Estimates, from a fitted model

Columns: ML-estimated bandgap [eV]; ML-estimated electronic dielectric constant
BaSrMgSb2 (barium strontium magnesium antimonide) = 1.0, 8.5
C6H3TeSe2 = 2.0, 4.31
K3MoO4F = 4.7, 2.58
Gd2Nb2PbO9 (gadolinium niobium lead oxide) = 4.0, 5.1
Nb0.3Mo0.7S3 (niobium molybdenum sulfide) (P6/mmm, no. 191) = 1.3, 7.8
Sr2PN3 = 3.4, 4.55
AlAs0.95P0.05 = 2.2, 8.1
YEuS3O12 = 3.4, 2.78
KOsO3 (potassium osmium oxide) = 0.14, 12.4
Sn0.99Ge0.01Se = 0.9, 17.1
Pb0.99Cd0.01Te (lead cadmium telluride) = 0.31, 31.8
Sn0.9B0.1O2 = 3.9, 3.83
Ag2GdClO5 (P21, no. 4) = 3.3, 3.73
Hg2Tl5Cl5F4 = 3.2, 4.15
MoNd3Cl3O6 = 3.1, 4.34
BaFe1.94Co0.06S4 (barium iron cobalt sulfide) (I4/m, no. 87) = 0.70, 7.0
LiEuSeF = 2.4, 4.16
Cs0.65Rb0.35SnF3 (cesium rubidium tin fluoride) = 4.2, 2.60
Zr0.32Ta1.68N3.03O0.12 = 1.6, 11.0
LiHoV4O12 (lithium holmium vanadium oxide) = 2.8, 4.17
CuTi2O4 (copper titanium oxide) = 1.1, 6.3
Ce6Sn4S17 (cerium tin sulfide) = 1.3, 8.5
Cr0.51Sb1.49Se3 = 0.66, 15.3
TlInAs2S6 = 2.1, 6.8